Machine-learning estimates, not calculations

Crystal & Symmetry & System & Functional & Result \\
\hline
3C-SiC & F-43m & Ca on C's site next to Ca on C's site & ML-HSE06 & complex binding energy (Ca(C)⁺ + Ca(C)²⁺ → (Ca(C)–Ca(C))³⁺, energy cost of separating the pair) 1.84 eV \\
carbon & Fd3̄m & Cl at an interstitial site adjacent to a substitutional Be dopant (Clᵢ–Be(C)) & surrogate HSE06 & complex binding energy (Be(C)⁻ + Clᵢ⁺ → (Be(C)–Clᵢ)⁰, energy cost of separating the pair) 4.21 eV \\
IGZO & P2/m & Ti dopant on an In site adjacent to an As dopant on an O site (TiIn–AsO), ordered alloy & ML-estimated HSE06 & complex binding energy (Fermi level in the middle of the gap, energy cost of separating the pair) 0.06 eV \\
m-zirconia & - & Fe at an interstitial site adjacent to a Hf dopant on a Zr site (Feᵢ–Hf(Zr)) & ML-estimated HSE06 & complex binding energy (Fermi level at the conduction band minimum, energy cost of separating the pair) 0.14 eV \\
zinc-blende gallium arsenide & F4̄3m & Co at an interstitial site adjacent to a Si dopant on a Ga site (Coᵢ–Si(Ga)) & ML-HSE06 & complex binding energy (Si(Ga)⁺ + Coᵢ⁺ → (Si(Ga)–Coᵢ)²⁺, energy cost of separating the pair) -0.37 eV \\
monoclinic HfO2 & P21/c & Mo on Hf's site next to W on Hf's site & surrogate HSE06 & complex binding energy (Mo(Hf)⁺ + W(Hf)²⁺ → (Mo(Hf)–W(Hf))³⁺, energy cost of separating the pair) -0.27 eV \\
zircon-type hafnium silicate & - & H at an interstitial site adjacent to a Sb dopant on a Hf site (Hᵢ–Sb(Hf)) & estimated HSE06 & complex binding energy (Fermi level at the conduction band minimum, energy cost of separating the pair) -0.33 eV \\
β-Ga2O3 & C2/m & Ge on Ga's site next to Se on O's site & estimated HSE06 & complex binding energy (Ge(Ga)⁺ + Se(O)⁴⁺ → (Ge(Ga)–Se(O))⁵⁺, energy cost of separating the pair) -1.54 eV \\
germanium-I & - & Cu at an interstitial site adjacent to a substitutional P dopant (Cuᵢ–P(Ge)) & ML-estimated HSE06 & complex binding energy (P(Ge)⁺ + Cuᵢ⁺ → (P(Ge)–Cuᵢ)²⁺, energy cost of separating the pair) -0.31 eV \\
ordered Hf₀.₅Zr₀.₅O₂ & Pc & Zn dopant on a Zr site adjacent to a Re dopant on a Hf site (ZnZr–ReHf), ordered alloy & estimated HSE06 & complex binding energy (Re(Hf)⁺ + Zn(Zr)²⁻ → (Re(Hf)–Zn(Zr))⁻, energy cost of separating the pair) 0.54 eV \\
alpha-quartz SiO2 & P3221 & As on Si's site next to interstitial Li & surrogate HSE06 & complex binding energy (neutral defects, energy cost of separating the pair) 4.89 eV \\
zircon-type ZrSiO₄ & - & Li dopant on a Zr site adjacent to a Ba dopant on a Si site (LiZr–BaSi) & ML-estimated HSE06 & complex binding energy (Ba(Si)⁰ + Li(Zr)⁻ → (Ba(Si)–Li(Zr))⁻, energy cost of separating the pair) 2.96 eV \\